Values estimated by a neural network for real and hypothetical materials.

| Compound | Functional | Remark | Electron barrier from the first layer into the second [eV] |
|---|---|---|---|
| AlGaN (37.5% Al)/GaP, (0001) orientation, at the in-plane lattice constant of AlN | ML-HSE06 + SOC | this method failed a lab check | -0.22 |
| GaSb/In₀.₉₃₇₅Ga₀.₀₆₂₅As₀.₁₈₇₅P₀.₈₁₂₅, (001) orientation, at the in-plane lattice constant of InAs₀.₆₈₇₅Sb₀.₃₁₂₅ | ML-HSE06 + SOC | this method failed a lab check | -0.47 |
| InGaP (56.25% In)/SiGe (59.375% Ge), (001) orientation, at the in-plane lattice constant of GaAs₀.₃₇₅P₀.₆₂₅ | ML-HSE06 + SOC | this method failed a lab check | -0.19 |
| AlGaAs (87.5% Al)/InAlAs (12.5% In), (001) orientation, at the in-plane lattice constant of GaSb | ML-HSE06 + SOC | this method failed a lab check | 0.07 |
| InGaP (62.5% In)/InP, (001) orientation, at the in-plane lattice constant of GaAs | ML-HSE06 + SOC | this method failed a lab check | -0.19 |
| SiGe (15.625% Ge)/AlGaAs (56.25% Al), (001) orientation, at the in-plane lattice constant of GaAs | ML-HSE06 + SOC | this method failed a lab check | 0.75 |
| SiGe (50% Ge)/In₀.₇₅Al₀.₂₅As₀.₅₆₂₅P₀.₄₃₇₅, (110) orientation, at the in-plane lattice constant of InP | ML-HSE06 + SOC | this method failed a lab check | 0.33 |
| In0.25Al0.25Ga0.5As0.25Sb0.75/In0.5Al0.5As on InP(001) | ML-HSE06 + SOC | this method failed a lab check | -0.29 |
| GaAs/Zn0.375Cd0.625Se on InP(001) | ML-HSE06 + SOC | this method failed a lab check | -0.09 |
| AlGaP (50% Al)/AlP, (110) orientation, at the in-plane lattice constant of AlP₀.₈₇₅Sb₀.₁₂₅ | ML-HSE06 + SOC | this method failed a lab check | -0.28 |
| AlGaP (31.25% Al)/InGaP (31.25% In), (001) orientation, at the in-plane lattice constant of GaAs₀.₆₂₅Sb₀.₃₇₅ | ML-HSE06 + SOC | this method failed a lab check | 0.20 |
| ZnCdSe (18.75% Zn)/HgMgSe (25% Hg), (001) orientation, at the in-plane lattice constant of GaAs | ML-HSE06 + SOC | this method failed a lab check | 0.33 |
| Al₀.₆₂₅Ga₀.₃₇₅As₀.₈₁₂₅Sb₀.₁₈₇₅/AlP, (110) orientation, at the in-plane lattice constant of Si | ML-HSE06 + SOC | this method failed a lab check | -0.02 |
| AlInAs (68.75% Al)/ZnSeTe (18.75% Te), (001) orientation, at the in-plane lattice constant of GaAs | ML-HSE06 + SOC | this method failed a lab check | -0.15 |
| InGaP (93.75% In)/Al₀.₅₆₂₅Ga₀.₄₃₇₅As₀.₃₇₅Sb₀.₆₂₅, (001) orientation, at the in-plane lattice constant of GaAs | ML-HSE06 + SOC | this method failed a lab check | 0.36 |
| In₀.₅Ga₀.₅As₀.₉₃₇₅Sb₀.₀₆₂₅/InAlAs (93.75% In), (001) orientation, at the in-plane lattice constant of Ge | ML-HSE06 + SOC | this method failed a lab check | -0.13 |